Note: every value here is a machine-learned estimate of the named method's result; none was calculated or measured. Some random noise has been added.

Note on a single Cr interstitial next to an extra Li atom between lattice sites in Ge: binding energy (separated minus paired, all defects neutral) with surrogate HSE06 is 0.7 eV.
With the surrogate r2SCAN functional, the interfacial segregation energy (energy at the preferred interface site, taking the semiconductor interior as zero) for As on a host lattice site at the SiGe(110) face beneath a layer of V (remark: an idealized interface) works out to about -1.1 eV.
Entry for the nearest-neighbour pair of Na on the Sn sublattice and Te at a site normally held by O in litharge-type SnO (remark: all defects neutral): surrogate HSE06 defect-pair binding energy = 0.2 eV.
For Br occupying one N site as a nearest neighbour of one Na atom in place of a host B atom in cubic BN, the surrogate HSE06 defect binding energy (pair and separate parts all uncharged, positive means bound) is about 5.41 eV.
For the binding energy (neutral pair relative to its separate neutral parts, positive if bound) of the first-neighbour pair formed by an extra Cr atom between lattice sites and one Zn atom in an interstitial position in θ-Al2O3, surrogate HSE06 yields 0.1 eV.
[surrogate HSE06] The pair binding energy (neutral charge states, negative if unbound) for a pair of adjacent defects in Si comprising Ge on the Si sublattice and Ag on the Si sublattice is about -0.1 eV.
The best-site segregation energy for an interstitial Ni atom placed at the amorphous HfTiO4-on-Si(001) interface (remark: an idealized interface; a learned potential made the glass), according to surrogate r2SCAN, is -0.3 eV.
Density functional theory with surrogate HSE06 puts the pair binding energy (energy of the isolated neutral defects minus that of the neutral pair) for Sb at a site normally held by Mo as a nearest neighbour of the Fe adatom in monolayer MoSe2 at 2.9 eV.
Question: For the nearest-neighbour pair of an extra Nb atom between lattice sites and an interstitial O atom in diamond, what is the pair binding strength (energy by which the neutral pair lies below its separate neutral constituents) in surrogate HSE06? Answer: 5.0 eV.
Going by surrogate HSE06, the neutral-pair binding energy (positive when the pair is more stable than its separate neutral parts) for Br occupying one O site as a nearest neighbour of a single As atom replacing O in BeO (P63mc) should be about 4.69 eV.
The relaxed interfacial work of separation obtained with surrogate r2SCAN+rVV10 for a layer of Bi(0001) on a substrate of wurtzite-type GaN(10-10) with N at a dose of 9.9e14 cm^-2 sandwiched between them (remark: this method failed its lab check) is 0.3 J/m².
The surrogate HSE06 prediction for the binding energy (drop in energy from two distant neutral defects to one neutral pair) of a single Ge atom replacing Ga directly beside Si at a site normally held by In in In0.5Ga0.5As, with In and Ga in alternate (001) planes (the real alloy is mostly random) is 0.06 eV.
In the surrogate r2SCAN description of an extra Pd atom between lattice sites at the interface between PdSn3 (relaxed from COD 1536193) and Si(001) (remark: an idealized interface), the interface segregation energy (lowest-energy interface site minus semiconductor bulk site) is -2.4 eV.
The value we adopt for the surrogate HSE06 neutral-pair binding energy of the Ru interstitial with the Zr interstitial as its nearest neighbour in HfSiO4 (I41/amd) is 1.5 eV.
